Output of a DFT surrogate for known or invented materials

Compound, Symmetry, Functional, Result
rhombohedral Ca4MgS5(11-20), "R3m, #160", ML-DFT (r2SCAN), surface energy 0.62 J/m²
Ca2V2O7(001) (P-1) on top of Ge3N4(10-10) (P31c), -, ML-r2SCAN+rVV10 with HSE06 band edges, valence offset (film less substrate) -2.10 eV